Output of a DFT surrogate for possibly hypothetical materials (not simulated directly)

We ran ML-r²SCAN on TiN on AlAs(001) and found that its interface energy is 1.70 J/m².
When SV<sub>6</sub>O<sub>15</sub> [#8] is calculated with ML-r2SCAN+U, the bulk modulus is 82 GPa.
We ran ML-HSE06 on LuInBi2Pb2F12 [P1] and found that its estimated band gap is 3.81 eV.
When Cd<sub>5</sub>(SH)<sub>2</sub>S<sub>3</sub>FCl [#8] is calculated with ML-HSE06+D3, the estimated band gap is 2.50 eV.
When amorphous As<sub>0.04</sub>Se<sub>0.22</sub>S<sub>0.74</sub> is calculated with ML-r2SCAN+rVV10 (remark: a learned potential made the glass), the formation energy is 0.08 eV/atom.
We ran ML-vdW-DF-cx on Cd<sub>5</sub>Te<sub>4</sub>Se [#156] and found that its formation energy is -0.39 eV per atom.
We ran ML-r2SCAN with HSE06 band edges on iron replacing zinc in Ba<sub>3</sub>SrZn<sub>2</sub>W<sub>2</sub>O<sub>12</sub> [#160] (in the growth environment that most promotes this defect) (remark: further charges may be stable) and found that its formation energy with Fermi level in mid gap is -0.83 eV.
When a neutral Y vacancy in Y3Mg6InNi3 [P6/mmm] (Y-rich) is calculated with ML-r²SCAN, the formation energy is 2.64 eV.
When V<sub>2</sub>AlC on a Si (001) substrate is calculated with ML-r2SCAN with HSE06 band edges (remark: this method failed a lab check), the electron barrier is 0.41 eV.
When Cs<sub>2</sub>Ge(O<sub>2</sub>)<sub>4</sub> [#14] is calculated with ML-r2SCAN+rVV10, the bulk modulus is 23.1 GPa.
We ran ML-r2SCAN with hybrid band edges on 3C-SiC with an amorphous Sn<sub>0.8</sub>B<sub>0.2</sub>O<sub>1.38</sub>N<sub>0.35</sub> overlayer (remark: a learned potential made the glass; this method failed a lab check) and found that its electron barrier is -0.09 eV.
We ran ML-r²SCAN on La<sub>2</sub>PtO<sub>5</sub> [#84] and found that its shear modulus is 51 GPa.
When ZrOSe [R-3c] is calculated with an ML model of an optimally tuned hybrid with spin-orbit coupling, the estimated band gap is 2.20 eV.
When amorphous Ta<sub>0.03</sub>Ge<sub>0.19</sub>Sb<sub>0.56</sub>Se<sub>0.22</sub> is calculated with ML-r2SCAN+rVV10 (remark: a learned potential made the glass), the density is 5.78 g/cm³.
When the HfNbZn<sub>5</sub>Ru<sub>5</sub>C<sub>10</sub> (21-30) surface [#176] is calculated with ML-r²SCAN, the surface energy is 1.78 J/m².
We ran ML-HSE06 on Hg<sub>4</sub>MgSe<sub>5</sub> [#160] and found that its estimated band gap is 0.27 eV.
When La3BiO2 [Cmmm] is calculated with ML-r2SCAN+rVV10, the plasma frequency is 3.10 eV.
When Ca<sub>2</sub>TlO<sub>2</sub>(AsO<sub>4</sub>) [#2] is calculated with ML-r²SCAN, the static dielectric constant is 11.6.
When Ruddlesden–Popper Sr<sub>3</sub>Ru<sub>2</sub>O<sub>7</sub> [#139] is calculated with ML-PBEsol, the resistivity at 300 K is 39.0 μΩ cm.
When MnNiFeO<sub>6</sub> [#102] (absolute temperature 300 K) is calculated with ML-r2SCAN+U, the isotopically pure lattice thermal conductivity is 17.2 W/(m K).
When ZnSe (100) with a Sc<sub>2</sub>Te<sub>3</sub> (001) overlayer is calculated with ML-r2SCAN+rVV10 with HSE06 band edges, the valence offset (film less substrate) is 1.02 eV.
When Mg<sub>2</sub>Ga<sub>14</sub>Co<sub>12</sub>NiPd [#160] is calculated with ML-PBEsol, the shear modulus is 71 GPa.
When Fm-3m CaO(100) on P63mc MgTe(11-20) is calculated with ML-r2SCAN+rVV10 (remark: this method failed a lab check), the work of separation is 0.57 J/m².
When Au (110) on a Bi<sub>2</sub>Te<sub>3</sub> (0001) substrate is calculated with ML-r2SCAN+rVV10 with HSE06 band edges (remark: this method failed a lab check), the electron barrier is -0.71 eV.